These calculated values have been blurred a little, so none is exact

- 4H-SiC, -2 state of As(Si) diffusing via V(Si), unpaired electrons: 1: approximate HSE06 migration barrier (within the (0 0 1) plane) 2.73 eV
- AlN, -4 state of Zn_Al with a neighbouring V_Al, wurtzite: approximate r2SCAN (remark: The guest and the vacancy have formal charges of one sign, so they may repel, and be kept together only by the definition) migration barrier (within the (0 0 1) plane) 2.6 eV
- Al2O3, S on the O site paired with a O vacancy [0], θ-phase: approximate r2SCAN (remark: At the highest saddle the closed shell isn't the lowest electronic state) long-range migration barrier (along [0 1 0]) 4.36 eV
- La2O3, Ge_La with a neighbouring V_La with charge -2, hexagonal: approximate r2SCAN (remark: The lowest form's or the saddle's largest moves, in the smaller cell and then in HSE06, add up to over 0.8 Å, so HSE06's value is less sure) energy barrier for diffusion (excluding formation) (within the (0 0 1) plane) 1.72 eV
- SnO2 [P42/mnm], vacancy-mediated Cl_O (V_O partner) with charge +3, rutile: approximate HSE06 migration barrier (in all three dimensions) 1.92 eV
- InGaZnO4 [P2/m], tungsten migration by the interstitial mechanism, ordered crystalline, charge +4: approximate HSE06 (remark: In r2SCAN a form with the displaced host atom further from the guest, or the host further rearranged, lies up to 0.8 eV below the lowest compact form) diffusion barrier (along [0 1 0]) 1.46 eV